U3Mn2Cu5Au12Cl18 (P-1, triclinic) by ML-r2SCAN+rVV10 shifted to the HSE06 gap => ideal solar cell efficiency η (thickness L = 0.5 μm, direct absorption) 18.7 %